Machine-learning estimates, not calculations

Within ML-estimated r²SCAN+rVV10, Pmn21 Cu2MgSiS4(010) deposited on P-3m1 SrMg2N2(0001) is found to have a work per unit area to separate the interface into two free surfaces of 1 J/m².
Within ML-estimated r²SCAN+rVV10, Fm-3m Yb(100) on Cmcm CrB(010) is found to have a work per unit area to separate the interface into two free surfaces of 2.7 J/m².
Pnma NiSi(111) deposited on Pnnm CaCl2(100) was studied in ML-estimated r²SCAN+rVV10 (remark: this method failed a lab check: work of separation), where its work per unit area to separate the interface into two free surfaces equals 0.5 J/m².
C2/m TaAs2(20-1) on Fm-3m TaN(100) was studied in ML-estimated r²SCAN+rVV10, where its work per unit area to separate the interface into two free surfaces equals 2.1 J/m².
Within ML-estimated r²SCAN+rVV10, Pnma CaSnO3(100) deposited on Pnma SrHfO3(001) is found to have a work per unit area to separate the interface into two free surfaces of 3.2 J/m².
Within ML-estimated r²SCAN+rVV10, Fm-3m Cs2TeCl6(110) deposited on I-42d CuAlTe2(110) is found to have a work per unit area to separate the interface into two free surfaces of 0.4 J/m².
Within ML-estimated r²SCAN+rVV10, C2/m BiSe2(10-1) deposited on R-3m RbTmS2(0001) is found to have a work per unit area to separate the interface into two free surfaces of 0.6 J/m².
Within ML-estimated r²SCAN+rVV10, Fm-3m ThN(111) deposited on R-3m Ca2PI(10-14) (remark: this method failed a lab check: work of separation) is found to have a work per unit area to separate the interface into two free surfaces of 0.9 J/m².
Within ML-estimated r²SCAN+rVV10, the Ba(110)/Ti-ended 211 MAX-type Ti2SnC(0001) interface (remark: this method has passed no lab check, and failed one on pairs that react) is found to have a reversible work per unit area to separate the interface into two free surfaces of 1.8 J/m².
Pnma Nb2C(011) deposited on Im-3m Fe(100) was studied in ML-estimated r²SCAN+rVV10, where its work per unit area to separate the interface into two free surfaces equals 3.6 J/m².
P63/mmc Co(10-10) deposited on Pm-3m PrCd(100) was studied in ML-estimated r²SCAN+rVV10, where its work per unit area to separate the interface into two free surfaces equals 3.5 J/m².
Pm-3m TmTl(110) deposited on Pm-3n W(100) was studied in ML-estimated r²SCAN+rVV10, where its work per unit area to separate the interface into two free surfaces equals 3.3 J/m².
Within ML-estimated r²SCAN+rVV10, P63/mmc Ti2GaN(0001) on I-4 Cu2ZnSnS4(001) (remark: this method failed a lab check: work of separation) is found to have a work per unit area to separate the interface into two free surfaces of 3.9 J/m².
Within ML-estimated r²SCAN+rVV10, Cmcm LaRh(001) deposited on P-3m1 CaMg2As2(0001) (remark: this method failed a lab check: work of separation) is found to have a work per unit area to separate the interface into two free surfaces of 1.5 J/m².
In(101) on N-ended Ta2N(0001) (ε-Fe2N structure) was studied in ML-estimated r²SCAN+rVV10 (remark: this method has passed no lab check, and failed one on pairs that react), where its reversible work per unit area to separate the interface into two free surfaces equals 1.1 J/m².
P63/mmc Tl(0001) deposited on F-43m InSb(110) was studied in ML-estimated r²SCAN+rVV10 (remark: this method failed a lab check: work of separation), where its work per unit area to separate the interface into two free surfaces equals 0.6 J/m².
P-6m2 NbN(10-10) deposited on P2/c ScTaO4(110) was studied in ML-estimated r²SCAN+rVV10 (remark: this method failed a lab check: work of separation), where its work per unit area to separate the interface into two free surfaces equals 1.2 J/m².
Within ML-estimated r²SCAN+rVV10, Fm-3m Au(111) deposited on Pm-3n Mo3Ge(100) is found to have a work per unit area to separate the interface into two free surfaces of 3.1 J/m².
Fm-3m ScSe(100) on P63mc BeO(10-10) was studied in ML-estimated r²SCAN+rVV10 (remark: this method failed a lab check: work of separation), where its work per unit area to separate the interface into two free surfaces equals 0.4 J/m².
Fddd TiSi2(001) on Pnma PdSi(101) was studied in ML-estimated r²SCAN+rVV10, where its work per unit area to separate the interface into two free surfaces equals 2.8 J/m².
Within ML-estimated r²SCAN+rVV10, P63/mmc NiSb(10-11) deposited on P4/mmm CuAu(001) is found to have a work per unit area to separate the interface into two free surfaces of 3.1 J/m².
I4/mcm W2B(101) deposited on I-42m V3S(110) was studied in ML-estimated r²SCAN+rVV10, where its work per unit area to separate the interface into two free surfaces equals 4.7 J/m².
Within ML-estimated r²SCAN+rVV10, Pnma Cs2S(100) deposited on Pnma BeAl2O4(101) is found to have a work per unit area to separate the interface into two free surfaces of 1.1 J/m².
Within ML-estimated r²SCAN+rVV10, I4/mcm Nb5Si3(100) on Im-3m W(100) is found to have a work per unit area to separate the interface into two free surfaces of 5 J/m².
Within ML-estimated r²SCAN+rVV10, Fm-3m Ag(111) deposited on I4/mmm Ca4Sb2O(001) (remark: this method failed a lab check: work of separation) is found to have a work per unit area to separate the interface into two free surfaces of 1 J/m².
Within ML-estimated r²SCAN+rVV10, Pm-3n Nb3Au(100) on Fm-3m Co(100) is found to have a work per unit area to separate the interface into two free surfaces of 4 J/m².
Fm-3m NaF(100) deposited on Pnma BaCl2(100) was studied in ML-estimated r²SCAN+rVV10, where its work per unit area to separate the interface into two free surfaces equals 0.2 J/m².
Within ML-estimated r²SCAN+rVV10, P42/mnm V8N(110) deposited on Fm-3m YSb(100) is found to have a work per unit area to separate the interface into two free surfaces of 2.6 J/m².
Within ML-estimated r²SCAN+rVV10, I-42d ZnSnSb2(110) deposited on P63/mmc BN(0001) is found to have a work per unit area to separate the interface into two free surfaces of 0.3 J/m².
P42/mnm SnO2(100) on I4/mcm RbN3(100) was studied in ML-estimated r²SCAN+rVV10, where its work per unit area to separate the interface into two free surfaces equals 0.4 J/m².
Within ML-estimated r²SCAN+rVV10, Pm-3m ScAl3(110) deposited on Fm-3m Pd(111) is found to have a work per unit area to separate the interface into two free surfaces of 4.3 J/m².
Within ML-estimated r²SCAN+rVV10, Fm-3m NbN(100) deposited on P-3m1 Ta2C(0001) is found to have a work per unit area to separate the interface into two free surfaces of 3.5 J/m².